Estimates for ideal, clean interfaces

formula	method	remark	work of separation W$_{sep}$ [J/m²]
I4/mmm Gd2BiO2(001) on I41/amd TaBO4(110)	surrogate r2SCAN+rVV10	this method failed a lab check: work of separation	2.42